Estimated by a model fitted to DFT

hexagonal La2O3 (P-3m1), Sr on La's site next to interstitial vanadium (V, which isn't a vacancy) / ML-hybrid DFT (HSE06) (remark: shallow levels aren't counted) / transition level above valence band (+1/0) 3.47 eV
alpha-GaN, complex of the Mo-on-Ga substitution and the Hf_Ga substitutional defect at nearest-neighbour separation / ML-HSE06 (remark: shallow levels aren't counted) / transition level above valence band (+1/0) 3.11 eV
4H-SiC, substitutional Sc on the Si site immediately neighbouring Cl occupying one C site / surrogate HSE06 (remark: shallow levels aren't counted) / transition level for +1/0 relative to the VBM 2.6 eV
h-BN (P63/mmc), C_B substitution paired with a Lu_B substitution / ML-estimated HSE06 (remark: shallow levels aren't counted) / 0/-1 level, VBM-referenced 4.8 eV
β-Ga2O3, nearest-neighbour configuration of the Ga interstitial and Ga at an interstitial site / ML-predicted HSE06 (remark: shallow levels aren't counted) / position of the +6/+4 level above the VBM 2.83 eV
polar orthorhombic HfO2, Nb on Hf's site next to Si on Hf's site / ML-HSE06 (remark: shallow levels aren't counted) / +2/+1 charge-state transition energy above the VBM 0.78 eV
diamond cubic Si, extra Ni atom between lattice sites in the first coordination shell of Pt occupying one Si site / ML-predicted HSE06 (remark: shallow levels aren't counted) / ε(0/-1) − E_V 0.82 eV
α-Al2O3 (R-3c), one Mn atom in an interstitial position paired with the Zn-on-Al substitution at nearest-neighbour distance / ML-predicted HSE06 (remark: shallow levels aren't counted) / energy of the +1/0 transition above the valence band top 3.98 eV
HfSiO4 (I41/amd), single Cu interstitial and Mn substituting for Si on neighbouring sites / ML-predicted HSE06 (remark: shallow levels aren't counted) / position of the -3/-4 level above the VBM 7.06 eV
α-quartz SiO2, B-on-Si substitution next to a single As atom replacing Si / ML-estimated HSE06 (remark: shallow levels aren't counted) / transition level for 0/-2 relative to the VBM 5.4 eV
wurtzite AlN (P63mc), 1NN complex of the Nb-on-Al substitution with a single Si atom replacing Al / ML-HSE06 (remark: shallow levels aren't counted) / transition level above valence band (+1/0) 4.74 eV
orthorhombic Si2N2O, N monovacancy paired with N substituting for O at nearest-neighbour distance / ML-predicted HSE06 (remark: shallow levels aren't counted) / ε(0/-1) referenced to the valence band edge 3.96 eV